{"compound": "tetragonal PdSnY3La", "space_group": "I-4m2, tetragonal", "method": "ML-r2SCAN meta-GGA", "largest intraband plasma frequency [eV]": 2.12}
{"compound": "hexagonal Hg18Ga4Zr4La5Ca3", "space_group": "P-6m2, hexagonal", "method": "ML-r2SCAN meta-GGA", "largest intraband plasma frequency [eV]": 2.78}
{"compound": "tetragonal Rh2ScSb", "space_group": "I4/mmm, tetragonal", "method": "ML-r2SCAN meta-GGA", "largest intraband plasma frequency [eV]": 4.30}
{"compound": "Rh6IrNi", "space_group": "C2/m", "method": "ML-r2SCAN meta-GGA", "largest intraband plasma frequency [eV]": 5.35}
{"compound": "orthorhombic NbIn2F8", "space_group": "Pmmn, orthorhombic", "method": "ML-r2SCAN+rVV10", "largest intraband plasma frequency [eV]": 2.44}
{"compound": "hexagonal Cu9Ti2Y", "space_group": "P63/mmc, hexagonal", "method": "ML-r2SCAN meta-GGA", "largest intraband plasma frequency [eV]": 3.70}
{"compound": "tetragonal Al2GaTi5", "space_group": "I4/mmm, tetragonal", "method": "ML-r2SCAN meta-GGA", "largest intraband plasma frequency [eV]": 3.48}
{"compound": "orthorhombic In4NiZnY2", "space_group": "Amm2, orthorhombic", "method": "ML-r2SCAN meta-GGA", "largest intraband plasma frequency [eV]": 3.75}
{"compound": "hexagonal MgSc6Se2", "space_group": "P-62m, hexagonal", "method": "ML-r2SCAN+rVV10", "largest intraband plasma frequency [eV]": 2.94}
{"compound": "tetragonal Mo8V3TaSe16S8", "space_group": "P4mm, tetragonal", "method": "ML-r2SCAN+rVV10", "largest intraband plasma frequency [eV]": 1.14}
{"compound": "monoclinic Fe3Te6Al", "space_group": "P21/m, monoclinic", "method": "ML-r2SCAN meta-GGA", "largest intraband plasma frequency [eV]": 1.76}
{"compound": "orthorhombic ZnLa4N2", "space_group": "Cmcm, orthorhombic", "method": "ML-r2SCAN meta-GGA", "largest intraband plasma frequency [eV]": 2.91}
{"compound": "tetragonal NbIn4Mg3Ba2", "space_group": "P-4m2, tetragonal", "method": "ML-r2SCAN meta-GGA", "largest intraband plasma frequency [eV]": 3.49}
{"compound": "YMgInSn2", "space_group": "I-4m2", "method": "ML-r2SCAN meta-GGA", "largest intraband plasma frequency [eV]": 4.54}
{"compound": "orthorhombic yttrium disilicide", "space_group": "Pnma, orthorhombic", "method": "ML-r2SCAN meta-GGA", "largest intraband plasma frequency [eV]": 4.61}
{"compound": "orthorhombic Cd2Sr4TlO9", "space_group": "Imm2, orthorhombic", "method": "ML-r2SCAN+U", "largest intraband plasma frequency [eV]": 1.64}
{"compound": "rhombohedral Ga4PtLaGe2", "space_group": "R-3m, rhombohedral", "method": "ML-r2SCAN meta-GGA", "largest intraband plasma frequency [eV]": 4.26}
{"compound": "Fe3Pt12Zn", "space_group": "P4/mmm", "method": "ML-r2SCAN meta-GGA", "largest intraband plasma frequency [eV]": 4.35}
{"compound": "orthorhombic ZnInCuPt", "space_group": "Pmmm, orthorhombic", "method": "ML-r2SCAN meta-GGA", "largest intraband plasma frequency [eV]": 8.10}
{"compound": "trigonal In2NbZr2Ca", "space_group": "P-3, trigonal", "method": "ML-r2SCAN meta-GGA", "largest intraband plasma frequency [eV]": 3.34}
{"compound": "O3Ir4In7", "space_group": "C2/m", "method": "ML-r2SCAN meta-GGA", "largest intraband plasma frequency [eV]": 4.08}
{"compound": "V6Si5", "space_group": "Ibam", "method": "ML-r2SCAN meta-GGA", "largest intraband plasma frequency [eV]": 2.43}
{"compound": "orthorhombic RhOs6B2", "space_group": "Immm, orthorhombic", "method": "ML-r2SCAN meta-GGA", "largest intraband plasma frequency [eV]": 4.96}
{"compound": "tetragonal GaPt2MgBa", "space_group": "I-4m2, tetragonal", "method": "ML-r2SCAN meta-GGA", "largest intraband plasma frequency [eV]": 5.00}
{"compound": "tetragonal AuV7", "space_group": "I4/mmm, tetragonal", "method": "ML-r2SCAN meta-GGA", "largest intraband plasma frequency [eV]": 4.00}
{"compound": "tetragonal Ru3Co4ZnSr2", "space_group": "P-4m2, tetragonal", "method": "ML-r2SCAN meta-GGA", "largest intraband plasma frequency [eV]": 3.29}
{"compound": "orthorhombic YGeSb", "space_group": "Cmcm, orthorhombic", "method": "ML-r2SCAN meta-GGA", "largest intraband plasma frequency [eV]": 6.16}
{"compound": "tetragonal Pd4Ni7S16O2", "space_group": "P4/mbm, tetragonal", "method": "ML-r2SCAN meta-GGA", "largest intraband plasma frequency [eV]": 1.95}
{"compound": "hexagonal InTa2Sb", "space_group": "P63/mmc, hexagonal", "method": "ML-r2SCAN meta-GGA", "largest intraband plasma frequency [eV]": 2.97}
{"compound": "Zn3SnB", "space_group": "I4/mcm", "method": "ML-r2SCAN meta-GGA", "largest intraband plasma frequency [eV]": 7.16}
{"compound": "Ag6Te15Au4", "space_group": "Ibam", "method": "ML-r2SCAN+rVV10", "largest intraband plasma frequency [eV]": 2.70}
{"compound": "Ca5Au2", "space_group": "Ibam", "method": "ML-r2SCAN meta-GGA", "largest intraband plasma frequency [eV]": 3.35}